CsLaGe2O6 (space group C2/c)
functional: ML-HSE
electronic contribution to the dielectric constant: 3.04

Sn2MoO4 (tin molybdenum oxide) (space group P4_2/m)
functional: ML-HSE
electronic contribution to the dielectric constant: 6.00

Gd2IrO6 (gadolinium iridium oxide) (space group P321)
functional: ML-r²SCAN
ion-clamped dielectric constant (r²SCAN): 6.36

AgHg2BO4 (space group I-42m)
functional: ML-HSE
electronic contribution to the dielectric constant: 5.51

V2FeNi3O9 (vanadium iron nickel oxide) (space group P1)
functional: ML-HSE
electronic contribution to the dielectric constant: 5.53

SrSnN2 (strontium tin nitride) (space group R-3m)
functional: ML-r²SCAN
electronic contribution to the dielectric constant: 6.92

LiSi (lithium monosilicide) (space group P2_13)
functional: ML-r²SCAN0
electronic contribution to the dielectric constant: 12.2

ReSb5O12(WO4)4 (space group P-1)
functional: ML-HSE06, on the structure from r²SCAN+rVV10
HSE06 electronic dielectric constant: 4.37

Al5As2PSe3 (space group Pmm2)
functional: ML-r²SCAN
electronic contribution to the dielectric constant: 6.56

Ac2TeSe2 (space group I-42d)
functional: ML-HSE
electronic contribution to the dielectric constant: 7.25

ZnBe2Se3 (zinc beryllium selenide) (space group Pna2_1)
functional: ML-r²SCAN
ion-clamped dielectric constant (r²SCAN): 5.83

NaZnF3 (sodium zinc fluoride) (space group Pnma)
functional: ML-r²SCAN
ion-clamped dielectric constant (r²SCAN): 2.22